Machine-learning estimates, not calculations

{"compound": "bixbyite In2O3", "system": "Sb_In-Si_In pair", "method": "ML-predicted HSE06", "binding energy (positive if they attract) (Fermi level at the host's own trapped hole's level) [eV]": -0.23}
{"compound": "2H-WSe2", "space_group": "P63/mmc", "system": "Li on the W site next to Zn at a W site", "method": "estimated HSE06", "remark": "shallow levels aren't counted", "transition level for 0/-1 relative to the VBM [eV]": 0.33}
{"compound": "θ-Al2O3", "system": "Ru atom at an interstitial site, q = +2", "method": "ML-estimated r2SCAN", "migration barrier [eV]": 1.38}
{"compound": "β-Si3N4", "system": "diffusing As interstitials with charge 0", "method": "ML-predicted r2SCAN", "activation energy for migration [eV]": 0.27}